Surrogate-model predictions

crystal; theory; work of separation per unit area [J/m²]
P6/mmm NdGa2(0001) on P42/mnm TaO2(100); ML-estimated r²SCAN+rVV10; 1.9